{"formula": "Fm-3m YSb(100) grown on I4/mmm Rb₂CaH₄(001)", "xc": "ML-r2SCAN+rVV10", "remark": "this method failed a lab check", "work of separation per unit area [J/m²]": 0.45}
{"formula": "Fm-3m Au(111) grown on Pmn2₁ Ag₃AsS₄(010)", "xc": "ML-r2SCAN+rVV10", "remark": "this method failed a lab check", "work of separation per unit area [J/m²]": 0.97}
{"formula": "P6₃/mmc Cr₂AlC(10-10) grown on P2₁2₁2₁ Ag₂GeO₃(001)", "xc": "ML-r2SCAN+rVV10", "remark": "this method failed a lab check", "work of separation per unit area [J/m²]": 2.23}
{"formula": "Cmc21 Si2N2O(110) on Fm-3m TaC(100)", "xc": "ML-r2SCAN+rVV10", "remark": "this method failed a lab check", "work of separation per unit area [J/m²]": 1.85}
{"formula": "P4₂/nmc ZrO₂(001) grown on P4₂/mnm ZnSb₂O₆(100)", "xc": "ML-r2SCAN+rVV10", "remark": "this method failed a lab check", "work of separation per unit area [J/m²]": 1.80}
{"formula": "Pnma PtSi(101) on F-43m ScNiSb(110)", "xc": "ML-r2SCAN+rVV10", "remark": "this method failed a lab check", "work of separation per unit area [J/m²]": 2.50}
{"formula": "R-3m CdCl₂(0001) grown on F-43m SiC(110)", "xc": "ML-r2SCAN+rVV10", "remark": "this method failed a lab check", "work of separation per unit area [J/m²]": 0.26}
{"formula": "Pm-3m ScPt3(100) on Ia-3 Lu2O3(110)", "xc": "ML-r2SCAN+rVV10", "remark": "this method failed a lab check", "work of separation per unit area [J/m²]": 1.93}
{"formula": "Fm-3m Li₂Se(110) grown on Pm-3m MgAg(100)", "xc": "ML-r2SCAN+rVV10", "remark": "this method failed a lab check", "work of separation per unit area [J/m²]": 0.83}
{"formula": "Cmcm BaZnOS(010) grown on P6₃/mmc Pm(0001)", "xc": "ML-r2SCAN+rVV10", "remark": "this method failed a lab check", "work of separation per unit area [J/m²]": 1.42}
{"formula": "Im-3m W(110) grown on Cmc2₁ Ag₂GeS₃(100)", "xc": "ML-r2SCAN+rVV10", "remark": "this method failed a lab check", "work of separation per unit area [J/m²]": 2.63}
{"formula": "Fm-3m RbF(100) grown on I4/mcm AgAuF₄(101)", "xc": "ML-r2SCAN+rVV10", "remark": "this method failed a lab check", "work of separation per unit area [J/m²]": 0.42}